Surrogate-model predictions

Calculations on rhombohedral Ba2PCl(0001) with an orthorhombic BiTi8O7(010) overlayer with ML-r2SCAN+rVV10 (remark: this method failed a lab check: work of separation) yield an interfacial work of separation of 0.69 J/m².

Calculations on rock-salt cadmium oxide (100) with a cubic ZrRu(100) overlayer with ML-r2SCAN+rVV10 (remark: this method failed a lab check: work of separation) yield an interfacial work of separation of 3.64 J/m².

With ML-r2SCAN+rVV10, we obtain for rock-salt terbium nitride (100) with a cubic niobium-tin(100) overlayer (remark: this method failed a lab check: work of separation) an interfacial work of separation of 2.54 J/m².

With ML-r2SCAN+rVV10, we obtain for wolframite indium niobate (010) with a β-Ta2N(11-2-1) overlayer (remark: this method failed a lab check: work of separation) an interfacial work of separation of 2.34 J/m².

Calculations on P63/mmc YSF(0001) on F-43m GaAs(111)A with ML-r2SCAN+rVV10 yield an interfacial work of separation of 0.89 J/m².

With ML-r2SCAN+rVV10, we obtain for trigonal discandium carbide (10-10) with a B2 YAg(111) overlayer an interfacial work of separation of 2.03 J/m².

With ML-r2SCAN+rVV10, we obtain for cubic vanadium nitride (100) with a cubic LaMg2(100) overlayer an interfacial work of separation of 1.65 J/m².

Calculations on orthorhombic strontium hafnate (010) with a hexagonal tantalum disulfide (0001) overlayer with ML-r2SCAN+rVV10 (remark: this method failed a lab check: work of separation) yield an interfacial work of separation of 0.75 J/m².

With ML-r2SCAN+rVV10, we obtain for Pnnm Ti2Se(010) on Fm-3m Co2MnSi(111) an interfacial work of separation of 4.12 J/m².

With ML-r2SCAN+rVV10, we obtain for orthorhombic barium germanate (001) with a hexagonal aluminum diboride (10-12) overlayer (remark: this method failed a lab check: work of separation) an interfacial work of separation of 1.1 J/m².

With ML-r2SCAN+rVV10, we obtain for trigonal platinum diselenide (0001) with an α2-Ti3Al(0001) overlayer an interfacial work of separation of 2.02 J/m².

Calculations on tetragonal VNi3(001) with a trigonal Co2AlSi2(0001) overlayer with ML-r2SCAN+rVV10 yield an interfacial work of separation of 4.57 J/m².